Wherever a method is named below, the value is a machine-learned estimate of what it would give, not a calculation or measurement. Some random noise has been added.

In the case of HfGe on Ge(110) with one Sb atom in place of a host Ge atom at the interface (remark: an idealized interface), the segregation energy (negative when the best interface site is more stable than a site inside the semiconductor) from ML-r2SCAN is -1.33 eV.
The short answer is that the ML-r2SCAN dopant segregation energy (positive if the dopant prefers the semiconductor interior to every interface site) for the TaB2/Si(001) heterointerface hosting the Na_i defect (remark: an idealized interface) is about -1.85 eV.
With ML-r2SCAN, the dopant segregation energy (positive if the dopant prefers the semiconductor interior to every interface site) for one Co atom in an interstitial position at the junction of V3Ge and Si(111) (remark: an idealized interface) is -2.90 eV.
Checked the ML-r2SCAN segregation energy for a single As atom replacing Si placed at the ZrC-on-Si(110) interface (remark: an idealized interface) and got -1.3 eV.
Density functional theory with ML-HSE06 puts the binding energy (separated minus paired, all defects neutral) for the nearest-neighbour configuration of the Bi_O substitutional defect and one Ti atom in an interstitial position in anatase TiO2 at 1.93 eV.
Turning to the ErSi (CrB type)/SiGe(001) heterointerface hosting the Zn-on-Si substitution (remark: an idealized interface), the ML-r2SCAN dopant segregation energy (best interface site relative to the semiconductor interior, negative if the interface is preferred) amounts to -1.9 eV.
If you need the best-site segregation energy (interface minus semiconductor interior) for the TaNi2Ga/Ge(001) interface with one S atom in place of a host Ge atom (remark: an idealized interface), ML-r2SCAN gives about -2.2 eV.
At the ML-r2SCAN level, the interfacial segregation energy for an extra B atom between lattice sites in the interfacial region of EuSi2/Ge(110) (remark: an idealized interface) is about -2.8 eV.
The ML-r2SCAN dopant segregation energy for Ni at an interstitial site at the interface of Y2Au on Ge(001) (remark: an idealized interface) is -1.90 eV.
ML-HSE06 puts the pair stabilization energy (energy saved by combining two neutral defects into a neutral complex) for interstitial Cr immediately neighbouring W at an interstitial site in In2O3 (Ia-3) at 1.9 eV.
Going by ML-r2SCAN+rVV10, the film-substrate work of separation (including relaxation, with the impurity remaining on the surface where it is more stable) for the Au(111)/rutile-type RuO2(101) junction incorporating 6.2 atoms of C per square nanometre (remark: this method has passed no lab check, and failed one on pairs that react) should be 0.4 J/m².
According to ML-HSE06, the binding energy (drop in energy from two distant neutral defects to one neutral pair) for a complex of the In_Hf substitutional defect and substitutional Si on the O site at nearest-neighbour separation in HfO2 (P21/c) equals about 1.3 eV.
At the ML-HSE06 level, the binding energy (neutral pair relative to its separate neutral parts, positive if bound) for a pair of adjacent defects in Ga2O3 (C2/m) comprising substitutional C on the Ga site and Sr at a site normally held by Ga is 4.08 eV.
With exchange and correlation described by ML-r2SCAN, the energy of segregation (dopant at the optimal interface site minus dopant in the semiconductor) for Bi on the Si sublattice placed at the amorphous Sc0.8Y0.2O1.5-on-Si(001) interface (remark: an idealized interface; a learned potential made the glass) is about -0.8 eV.
Method: ML-r2SCAN; property: dopant segregation energy; structure: Au on Ge(001) with substitutional Bi on the Ge site at the interface (remark: an idealized interface); value: -1.4 eV.
